Task: estimate the ML-r2SCAN+rVV10 result for GeO2(0001) (quartz type) covered by Ag(001) (remark: this method failed a lab check).
Answer: work of separation (WoS) 0.45 J/m2

Q: What does ML-r2SCAN+rVV10 give for C2/c PrNbO4(22-1) on P4/nmm BiOI(001) (remark: this method failed a lab check)?
A: The work of interfacial separation is 0.40 J/m2.

Task: estimate the ML-DD-RSH-CAM result for the point defect V_{F} in AlLi2F5 (Cmcm) (remark: further charges may be stable).
Answer: trap level E_t − E_v (+/0) 8.97 eV

Task: estimate the ML-DFT (r2SCAN) result for CuNi5Pt3Rh3 (I-4).
Answer: formation energy per atom -0.02 eV per atom

Q: What does ML-r2SCAN+U give for NaLaMo3O8 (P3m1) (remark: without LO-TO splitting)?
A: The highest optical phonon frequency at Γ is 790 1/cm.

Task: estimate the ML-r2SCAN+rVV10 result for the Zn3TeS2 (116) surface (I-4m2).
Answer: surface formation energy 0.55 J/m2

Q: What does ML-r2SCAN+rVV10 give for amorphous Ge20Te69Se11 (remark: a learned potential made the glass)?
A: The modulus of elasticity is 18.6 GPa.

Q: What does ML-DFT (r2SCAN) give for a crystalline HfYN2 gate electrode on a-HfSiO4 (remark: a learned potential made the glass)?
A: The unrelaxed W_ad is 1.60 J/m2.

Task: estimate the ML-r2SCAN+rVV10 result for a dilute Sr solute in C (P63/mmc).
Answer: heat of solution ΔH_sol from the pure element 7.49 eV

Task: estimate the ML-DFT (r2SCAN) result for NbCu4Si2 (P42/mnm).
Answer: estimated band gap 0.00 eV

Q: What does ML-DFT (r2SCAN) give for Pd3RhGe4 (Pm)?
A: The ω_p is 4.00 eV.

Task: estimate the ML-DFT (r2SCAN) result for Ga3MgY2 (Fmmm).
Answer: compression modulus 71 GPa

Q: What does ML-r2SCAN+rVV10 give for the RbHoS2(10-14) (R-3m)/Ca2SiO4(010) (Pnma) interface (remark: this method failed a lab check)?
A: The work of interfacial separation is 0.97 J/m2.

Task: estimate the ML-r2SCAN with HSE06's shift result for amorphous Ge25Si5Se70 (remark: a learned potential made the glass; this method failed a lab check).
Answer: estimated Tauc gap 1.69 eV

Task: estimate the ML-DFT (r2SCAN) result for a-SiO2/(C,Nd)O_x/a-HfO2 (C:Nd = 50:50 in the interlayer) (remark: a learned potential made the glass; this method failed a lab check; the HfO2 is largely crystalline).
Answer: change in threshold voltage -0.540 V

Q: What does an ML model of a dielectric-dependent hybrid + SOC give for the β-Ga2S3/β-Ga1.5Al0.5O3 heterojunction, strained to β-Al2S3 (010) (remark: this method failed a lab check)?
A: The VBO (β-Ga2S3 relative to β-Al0.5Ga1.5O3) is 0.15 eV.